Machine-learning estimates for real and hypothetical materials.

When CuPt2 [Cmcm, orthorhombic] is calculated with ML-r2SCAN, the width of the photon-energy range with hyperbolic dispersion is 0.000 eV.
When TiPd4Zn3 [I4/mmm] is calculated with ML-r2SCAN, the width of the photon-energy range with hyperbolic dispersion is 0.000 eV.
We ran ML-r2SCAN on Ca2NiTb [Amm2, orthorhombic] and found that its width of the photon-energy range with hyperbolic dispersion is 0.000 eV.
When Rh2Zn2Ag5 [P-1, triclinic] is calculated with ML-r2SCAN, the width of the photon-energy range with hyperbolic dispersion is 0.000 eV.
When TbPdZn [Pnma] is calculated with ML-r2SCAN, the width of the photon-energy range with hyperbolic dispersion is 0.000 eV.
When TiSc2MgN [P4/mmm, tetragonal] is calculated with ML-r2SCAN, the width of the photon-energy range with hyperbolic dispersion is 0.000 eV.
We ran ML-r2SCAN on Y4C2BiS [P-6m2] and found that its width of the photon-energy range with hyperbolic dispersion is 0.275 eV.
When Co8Y3LaAs11 [P-6m2, hexagonal] is calculated with ML-r2SCAN, the width of the photon-energy range with hyperbolic dispersion is 0.000 eV.
When Be2GaRu10Pt3 [P3] is calculated with ML-r2SCAN, the width of the photon-energy range with hyperbolic dispersion is 0.000 eV.
When AuCa3As3 [P4/mbm, tetragonal] is calculated with ML-r2SCAN, the width of the photon-energy range with hyperbolic dispersion is 0.038 eV.
When Ca4Ag3Bi8 [P-4m2] is calculated with ML-r2SCAN+rVV10, the width of the photon-energy range with hyperbolic dispersion is 0.000 eV.
When Co5Cu [P-62m] is calculated with ML-r2SCAN, the width of the photon-energy range with hyperbolic dispersion is 0.000 eV.